Estimates for ideal, clean interfaces

* As(0001)/tetragonal MoO₂(101) junction: ML-estimated r2SCAN+rVV10 work of interfacial separation 0.76 J m-2
* Co₂MnGe(111)/WC(101̄1) junction: ML-estimated r2SCAN+rVV10 work of interfacial separation 5 J m-2
* R-3m Ca2Pt3O8(0001) on R-3m RbLaO2(0001): ML-estimated r2SCAN+rVV10 work of interfacial separation 0.95 J m-2
* Zr₂Ni(110)/TaBO₄(110) junction: ML-estimated r2SCAN+rVV10 (remark: this method failed a lab check: work of separation) work of interfacial separation 3.2 J m-2
* Ag(111)/cubic CuI(111)A junction: ML-estimated r2SCAN+rVV10 (remark: this method failed a lab check: work of separation) work of interfacial separation 0.68 J m-2
* Fm-3m CaO(100) on I4/mcm Ba3SiO5(110): ML-estimated r2SCAN+rVV10 work of interfacial separation 0.89 J m-2
* R3m InSe(0001) on I-42d CdGeAs2(110): ML-estimated r2SCAN+rVV10 work of interfacial separation 0.21 J m-2
* Fm-3m Ag(110) on Pm-3m VRh3(100): ML-estimated r2SCAN+rVV10 work of interfacial separation 3.01 J m-2